Task: estimate the ML-r2SCAN+rVV10 with HSE06 band edges result for a film of Mg(0001) on cubic perovskite-structured KMgF3(110).
Answer: n-type SBH 2.35 eV

Task: estimate the ML-r2SCAN+rVV10 with HSE06 band edges result for a film of Ag(111) on rock salt-structured KBr(110).
Answer: n-type SBH 2.35 eV

Task: estimate the ML-r2SCAN+rVV10 with HSE06 band edges result for a film of K(110) on wolframite-structured MgWO4(010).
Answer: n-type SBH 0.22 eV

Task: estimate the ML-r2SCAN+rVV10 with HSE06 band edges result for Au(001) on LiF(001) (rock salt structure).
Answer: n-type SBH 6.55 eV

Q: What does ML-r2SCAN+rVV10 with HSE06 band edges give for a film of Rh(111) on Zr-terminated orthorhombic perovskite-structured CaZrO3(010)?
A: The n-type SBH is 2.71 eV.

Q: What does ML-r2SCAN+rVV10 with HSE06 band edges give for a film of Ir(111) on B-type pentoxide-structured Ta2O5(110)?
A: The n-type SBH is 2.27 eV.

Q: What does ML-r2SCAN+rVV10 with HSE06 band edges give for Re(0001) on SiO2(001) (α-cristobalite structure)?
A: The n-type SBH is 3.37 eV.

Q: What does ML-r2SCAN+rVV10 with HSE06 band edges give for a film of Al3Sc(111) on HfO2(−111) (baddeleyite type)?
A: The n-type SBH is 1.58 eV.